Estimated by a model fitted to DFT

compound & method & remark & work of separation [J/m²] \\
\hline
Pm-3m TmAu(110) on P63/mmc Ti(10-10) & ML-predicted r2SCAN+rVV10 & - & 3 \\
ZrB$_2$ (11-20) (P6/mmm) with a Ti (10-11) (P6$_3$/mmc) overlayer & ML-predicted r2SCAN+rVV10 & - & 4.8 \\
Pm-3m ScAl3(100) on Fm-3m Au(100) & ML-predicted r2SCAN+rVV10 & - & 3.5 \\
Ta (110)/C (0001) (graphite type) interface & ML-predicted r2SCAN+rVV10 & this method failed its lab check & 1.2 \\
P-3m1 CaI2(0001) on F-43m ZnS(111)A & ML-predicted r2SCAN+rVV10 & - & 0.2 \\
Pm-3m VIr3(100) on Fm-3m CoSi2(111) & ML-predicted r2SCAN+rVV10 & - & 4.8 \\
Co (100) (Fm-3m) with an Yb (100) (Fm-3m) overlayer & ML-predicted r2SCAN+rVV10 & - & 2.4 \\
Pnma Pt2Ge3(001) on Fm-3m Co2MnSi(111) & ML-predicted r2SCAN+rVV10 & - & 3.5 \\
Fm-3m PtIn2(110) on Cc Cu2SiS3(010) & ML-predicted r2SCAN+rVV10 & this method failed a lab check: work of separation & 0.9 \\
P63/mmc Ti(0001) on Cmcm TiSi2(010) & ML-predicted r2SCAN+rVV10 & - & 5.1 \\
Ar (111) (Fm-3m) with a La$_4$Ti$_3$O$_{12}$ (0001) (R-3) overlayer & ML-predicted r2SCAN+rVV10 & - & 0.2 \\
CdCN$_2$ (01-12) (R-3m) with a LuIr$_2$ (110) (Fd-3m) overlayer & ML-predicted r2SCAN+rVV10 & this method failed a lab check: work of separation & 1.7 \\
Rh (001)/molybdenum disilicide-type MoSi$_2$ (110) interface & ML-predicted r2SCAN+rVV10 & this method has passed no lab check, and failed one on pairs that react & 5.1 \\
CsBr (110) (Pm-3m) with a ZrTe (10-11) (P-6m2) overlayer & ML-predicted r2SCAN+rVV10 & this method failed a lab check: work of separation & 0.6 \\
ScN (100) (Fm-3m) with a Cr (110) (Im-3m) overlayer & ML-predicted r2SCAN+rVV10 & this method failed a lab check: work of separation & 2.1 \\
P63/mmc YSF(0001) on P63mc CdS(0001)B & ML-predicted r2SCAN+rVV10 & - & 0.9 \\